formula	symmetry	system	method	remark	result
La3SmAl21Ir3Pt7	I4mm	-	ML-r2SCAN meta-GGA	4f levels left out	estimated bandgap energy 0.00 eV
CdZn₄Se₄Te	Imm2	antisite Te on the Se sublattice, Δμ at the growth limit of lowest defect ΔHf	ML-r2SCAN with HSE06 band edges	further charges may be stable	energy of defect formation with the Fermi level at the gap centre 0.03 eV
C₁₂H₂₂CdN₄O₁₄	P1̄	(121̄) face	ML-r2SCAN+rVV10	-	ionisation energy 6.21 eV
CsPrZnSe₃	Cmcm	-	ML-HSE06 hybrid DFT	4f levels left out	estimated bandgap energy 2.91 eV